Estimates, from a fitted model

For each compound: ML-estimated lattice constant a [Å]; ML-estimated highest phonon frequency [meV]; ML-estimated heat of formation [eV per atom]; ML-estimated hardness [gigapascals]; ML-estimated Young's modulus [GPa]
cubic TbKF₄ (Fm-3m, cubic): 6.45 51 -4.00 1.5 69
cubic Co₄YP₁₂ (Im-3, cubic): 8.10 60 -0.58 13 270
R32 LaY3Nd4O12: 8.73 76 -3.80 7.8 170
hexagonal Nb₀.₃₃Ta₀.₆₇Se₂ (P6₃/mmc, hexagonal): 3.418 36 -0.93 3.0 68
P6222 Al2Mo: 5.474 49 -0.28 7.4 230
I4/mcm Fe4CoSi2As: 5.747 50 -0.31 7.6 210
hexagonal Ru₃Al₁₅Y₂ (P6₃/mcm, hexagonal): 8.35 50 -0.51 6.8 170
tetragonal PAsSe (P4/nmm, tetragonal): 6.307 55 -0.12 1.7 32
P6/mmm HoCo3.42Al1.58: 6.46 45 -0.43 7.7 180
rhombohedral MnAs₃H₄O₆N (R3, rhombohedral): 9.02 230 -1.13 2.2 46
cubic Zn₁₀.₀₃Co₂.₂₇₂Fe₀.₅₆₈ (I-43m, cubic): 8.78 35 -0.11 4.0 140
tetragonal Y₃C₂N₆ (I4/mmm, tetragonal): 4.193 270 -1.26 6.8 100
P6/mmm HfNi3B2: 5.418 80 -0.56 15 300
rhombohedral Co₀.₀₀₆Cu₀.₀₀₄Bi₂TeSe₂ (R-3m, rhombohedral): 4.220 20 -0.26 1.1 51
cubic GaAs₀.₉Sb₀.₁ (F-43m, cubic): 5.899 33 -0.38 6.4 110
P-62m La16Fe10N3: 9.40 50 -0.33 3.2 51
tetragonal AlPb₂W₅ (I4/mcm, tetragonal): 7.68 45 0.24 6.4 190
rhombohedral MoFeLa₂O₆ (R-3c, rhombohedral): 6.34 84 -2.84 7.5 140
hexagonal Zn₀.₇Cu₀.₃S (P6₃mc, hexagonal): 3.992 43 -0.82 2.2 80
P4/mbm Ca2HRhN3: 7.07 230 -0.68 6.5 120
tetragonal Y₅Si₂Ni (P4/nnc, tetragonal): 8.85 34 -0.69 5.2 100
cubic Mn₂₄Zr₅ (I-43m, cubic): 7.13 38 -0.15 6.9 170
cubic Fe₄LiP₁₂ (Im-3, cubic): 7.48 66 -0.46 11 260
I4/mcm Tl3NiCl5: 8.37 36 -1.03 0.72 23